Task: estimate the ML-r2SCAN+U shifted to the HSE06 gap result for RaLa2(P2O7)2 in #63.
Answer: direct absorption at 589 nm 0.0 per μm

Q: What does ML-r2SCAN+rVV10 shifted to the HSE06 gap give for NiSe6Cl2 in #14?
A: The direct absorption at 589 nm is 3.8 per μm.

Task: estimate the ML-r2SCAN+U shifted to the HSE06 gap result for NaFe2F6 in P42nm.
Answer: direct absorption at 589 nm 0.1 per μm

Task: estimate the ML-r2SCAN shifted to the HSE06 gap result for AgCa3(CO3)4 in #5.
Answer: direct absorption at 589 nm 10.7 per μm

Task: estimate the ML-r2SCAN+rVV10 shifted to the HSE06 gap result for Li2SbPuSe4 in P2/m.
Answer: direct absorption at 589 nm 2.3 per μm

Task: estimate the ML-r2SCAN+rVV10 shifted to the HSE06 gap result for Se24H30Cl2N2O6 in #2.
Answer: direct absorption at 589 nm 0.7 per μm

Task: estimate the ML-r2SCAN+rVV10 shifted to the HSE06 gap result for C7H3N2AgO6 in #152.
Answer: direct absorption at 589 nm 0.0 per μm

Q: What does ML-r2SCAN shifted to the HSE06 gap+SOC give for Ag2Bi2O2TeS in #99?
A: The direct absorption at 589 nm is 24.5 per μm.

Q: What does ML-r2SCAN shifted to the HSE06 gap give for K3Na(TeO4)2 in #15?
A: The direct absorption at 589 nm is 0.0 per μm.

Q: What does ML-r2SCAN shifted to the HSE06 gap give for CsNaGeF6 in #149?
A: The direct absorption at 589 nm is 0.0 per μm.

Task: estimate the ML-r2SCAN shifted to the HSE06 gap+SOC result for BaBi4Sn4O15 in I4/mmm.
Answer: direct absorption at 589 nm 0.0 per μm

Q: What does ML-r2SCAN shifted to the HSE06 gap give for Sr8Y2Al3Ga3Se5O15 in #1?
A: The direct absorption at 589 nm is 0.0 per μm.

Q: What does ML-r2SCAN+U shifted to the HSE06 gap give for ZnV4O12 in #2?
A: The direct absorption at 589 nm is 0.0 per μm.

Task: estimate the ML-r2SCAN+rVV10 shifted to the HSE06 gap result for Se22H12MnO8 in #2.
Answer: direct absorption at 589 nm 1.9 per μm

Task: estimate the ML-r2SCAN shifted to the HSE06 gap result for ZrO(CrO4) in #62.
Answer: direct absorption at 589 nm 0.0 per μm

Q: What does ML-r2SCAN shifted to the HSE06 gap give for K2TlMg2F7 in I4/mmm?
A: The direct absorption at 589 nm is 0.0 per μm.